ML-DFT (r2SCAN) gives tetragonal La3TaV2O12 (I4mm, No. 107) (at 300 kelvin) a kL (no isotope scattering) of 2.36 W/(m·K).
ML-r2SCAN+rVV10 predicts that non-crystalline silicon-oxygen (91 at.% Si and 9 at.% O, ρ = 2.453 g/cm³) (remark: a learned potential made the glass) has a ΔE_form of -0.10 eV/atom.
ML-r2SCAN and r2SCAN+rVV10 gives HgIn2Te3Se (P21) a high-frequency relative permittivity of 9.2.
ML-DFT (r2SCAN) gives tetragonal CaLaAl2O5F (P4_2/m, No. 84) an electron effective mass of 1.09 mₑ.
ML-r2SCAN+rVV10 with HSE06 band edges predicts that the TmIn3(100) [Pm-3m]/niobium pentoxide (001) [C2/c] interface (remark: this method failed a lab check; 4f levels left out) has a Schottky barrier height for electrons of 0.24 eV.
ML-DFT (r2SCAN) gives a (51-2)-oriented surface of monoclinic CaY3Zr2N6 (C2/m, No. 12) a surface formation energy of 1.22 J/m^2.
ML-r2SCAN+rVV10 with HSE06 band edges gives a germanium telluride (100) [Fm-3m]/BaAu2P4(001) [Fddd] heterostructure a valence band discontinuity ΔEv (positive if higher in GeTe) of 0.55 eV.
an ML model of an optimally tuned hybrid gives orthorhombic InZr3N5 (Ama2, No. 40) an estimated band gap of 1.85 eV.
ML-r2SCAN with HSE06 band edges gives the rhodium monoarsenide–Ga2AsP(001) interface (remark: this method failed a lab check) a Schottky barrier height for electrons of 1.18 eV.
ML-r2SCAN+rVV10 with HSE06 band edges gives Pmc21 AlGaN2(010) [wurtzite (10-10)] on P63mc InN(11-20), fit 2 a valence band discontinuity ΔEv (positive if higher in AlGaN2) of -0.71 eV.
ML-r2SCAN and r2SCAN+rVV10 gives orthorhombic LiNpV16Se17S (Pccn, No. 56) a high-frequency relative permittivity of 12.0.
ML-r2SCAN+rVV10 gives non-crystalline Y29.6Lu12.1O49.5N8.7 (remark: a learned potential made the glass) a ΔE_form of -3.42 eV/atom.